According to ML-r²SCAN, Al7Co2Mg3 (C2/c) has a unscreened plasma energy of free electrons of 3.12 eV.
At the ML-r²SCAN level, LuLa (Fm-3m) shows a unscreened plasma energy of free electrons of 4.17 eV.
According to ML-r²SCAN, Ga6PtZn (Amm2) has a unscreened plasma energy of free electrons of 6.63 eV.
According to ML-r2SCAN+rVV10, SiSrTa (P4/nmm) has a unscreened plasma energy of free electrons of 3.09 eV.
According to ML-r²SCAN, Al3Ga12Sc (P4/mmm) has a unscreened plasma energy of free electrons of 7.92 eV.
At the ML-r²SCAN level, CoTaTi (Cmcm) shows a unscreened plasma energy of free electrons of 4.07 eV.
According to ML-r²SCAN, Rh2TeY3 (P4/mmm) has a unscreened plasma energy of free electrons of 3.91 eV.
At the ML-r²SCAN level, Ag4AsPt3 (R-3m) shows a unscreened plasma energy of free electrons of 5.33 eV.
At the ML-r²SCAN level, Ga3HfIr2NiTi2 (Amm2) shows a unscreened plasma energy of free electrons of 1.46 eV.
According to ML-r²SCAN, Au4Ba2Ga3Sn (P-4m2) has a unscreened plasma energy of free electrons of 4.26 eV.
At the ML-r²SCAN level, Al26Ca2Si4SrY2 (P4mm) shows a unscreened plasma energy of free electrons of 4.72 eV.
At the ML-r²SCAN level, Ba3HPdTe4Y3 (R-3m) shows a unscreened plasma energy of free electrons of 1.86 eV.